A fitted model's guesses for known or invented materials (not simulated directly).

| Compound | Symmetry | Case | Method | Remark | Result |
|---|---|---|---|---|---|
| Cr4ZnAlC2 | P-6m2 | - | ML-r²SCAN | - | plasma frequency 2.2 eV |
| HgxCd1−xS (x = 0.5)/Cd0.375Mg0.625S0.9375Se0.0625, strained to InP (001) | - | - | ML-HSE06 + SOC | this method failed a lab check | hole barrier from the first layer into the second 0.6 eV |
| Cs4PoO4 | P-1 | - | ML-r2SCANh | - | electronic permittivity 3.1 |
| Sr2Y3Si2O8F5 | P4/nmm | - | ML-r²SCAN | - | static permittivity 12 |
| U3PaC4 | C2/m | - | ML-PBEsol | - | shear modulus 82 GPa |
| SrO (100) with a Pd2Si (10-10) overlayer | - | - | ML-r2SCAN+rVV10 with HSE06 band edges | this method failed a lab check | electron barrier 1.9 eV |
| NbOBr3 (niobium oxide tribromide) | P-42_1m | - | ML-r2SCAN+rVV10 | without LO-TO splitting | top optical phonon 651 cm⁻¹ |
| SrTiO3/AgTaxSb1−xO3 (x = 0.75), strained to PrScO3 (001) | - | - | an ML model of a dielectric-dependent hybrid + SOC | this method failed a lab check | hole barrier from the first layer into the second 0.0 eV |
| V4GaAg7As8 | Cm | - | ML-r²SCAN | - | plasma energy in r2SCAN 1.8 eV |
| La-Al-Zr-O glass (cation ratio La:Al:Zr = 66:29:5) | - | - | ML-r²SCAN | a learned potential made the glass | static dielectric constant 21 |
| Ta-Ti-Bi-O glass (cation ratio Ta:Ti:Bi = 55:30:15) | - | - | ML-r2SCAN+rVV10 | a learned potential made the glass | density 7.0 g/cm³ |
| Si-doped Lu2O3 glass (9 cation % Si) | - | - | ML-r2SCAN+rVV10 | a learned potential made the glass | Young's modulus 117 GPa |
| Hg16Ca15MoO16Se16 | P1 | - | ML-r²SCAN | - | shear modulus 17 GPa |
| LiPdAlF6 | P-31c | - | ML-r²SCAN | without LO-TO splitting | top optical phonon 640 cm⁻¹ |
| amorphous Zn42Ni26In20Sn12 oxide | - | - | ML-r²SCAN | a learned potential made the glass | static dielectric constant 14 |
| Fddd RuAl2(101) on F-43m InAs(111)A | - | - | ML-r2SCAN+rVV10 with HSE06 band edges | - | valence offset (film less substrate) 0.7 eV |
| SmAcS3 | Pnma | - | ML-PBE0 | - | static permittivity 19 |
| CdCN2 (11-20) on top of NiF2 (100) | - | - | ML-r2SCAN+rVV10 | this method failed a lab check | work of separation 0.7 J/m² |
| amorphous Hf67Ca18Y15 oxynitride with 47% N | - | - | ML-r²SCAN | a learned potential made the glass | static dielectric constant 21 |
| amorphous C49B31Ta16N4 at 3.048 g/cm³ | - | - | ML-r2SCAN+rVV10 | a learned potential made the glass | formation energy 0.3 eV/atom |
| BiOCl (001) on top of GaGeTe (0001) | - | - | ML-r2SCAN+rVV10 | this method failed a lab check | work of separation 0.2 J/m² |
| UO2(SeO4) (uranyl selenate) | P2_1/c | (012) slab | ML-r²SCAN | - | ionization potential 8.6 eV |
| KLaP2O7(110) slab | P2_1/c | from the bulk band edges | ML-r²SCAN | - | ionization potential 6.5 eV |
| In2SiS5 | Pc | - | ML-r2SCAN+rVV10 | - | mean electron mass 0.3 electron masses |
| LiLa4Ge4 | P6_3/mmc | - | ML-r²SCAN | - | estimated band gap 0.0 eV |
| Al0.75Ga0.25Sb/In0.375Ga0.625P on GaAs(001) | - | - | ML-HSE06 + SOC | this method failed a lab check | hole barrier from the first layer into the second 1.2 eV |
| Na5Mn2FeF12(112) slab | P-1 | - | ML-r2SCAN+U | - | ionization potential 5.3 eV |
| Cu(001) on KTaO3(110) (cubic perovskite structure) | - | - | ML-r2SCAN+rVV10 | this method failed a lab check | work of separation 0.9 J/m² |
| Nb4Ge2CN | P-3m1 | - | ML-PBEsol | - | resistivity at 300 K 25 μΩ cm |
| ZrTa2C2 | P-3m1 | - | ML-r²SCAN | - | estimated band gap 0.0 eV |
| FeRhO3 | P6_3/mmc | - | ML-r²SCAN | - | electronic permittivity by r2SCAN 10 |
| Ti2CrPtN2Bi | R-3m | - | ML-r²SCAN | - | estimated band gap 0.0 eV |